Estimated by a model fitted to DFT

We ran ML-r2SCAN+rVV10 on Rh(001)/C40-structured VSi2(11−21) (remark: this method has passed no lab check, and failed one on pairs that react) and found that its work of separation (WoS) is 5.1 J m⁻². We ran ML-r2SCAN+rVV10 on the cubic GeTe(100)/tetragonal AgAlSe2(101) interface and found that its work of interfacial separation is 0.4 J m⁻². We ran ML-r2SCAN+rVV10 on the orthorhombic Fe3Al2Si4(010)/C49 ZrSi2(010) interface and found that its work of interfacial separation is 3 J m⁻². When the orthorhombic Ir2Si(100)/rhombohedral Ba3Nb2O8(01-12) interface is calculated with ML-r2SCAN+rVV10 (remark: this method failed a lab check: work of separation), the work of interfacial separation is 1.2 J m⁻². When the tetragonal Sn(100)/Td-WTe2(001) interface is calculated with ML-r2SCAN+rVV10, the work of interfacial separation is 0.4 J m⁻². We ran ML-r2SCAN+rVV10 on the orthorhombic PdSi(111)/orthorhombic CuTe(001) interface and found that its work of interfacial separation is 0.8 J m⁻². When Im-3m W(100) on R-3m PtCoO2(0001) is calculated with ML-r2SCAN+rVV10, the work of interfacial separation is 7.1 J m⁻². When the fcc Au(111)/chalcopyrite AgGaTe2(101) interface is calculated with ML-r2SCAN+rVV10 (remark: this method failed a lab check: work of separation), the work of interfacial separation is 1 J m⁻².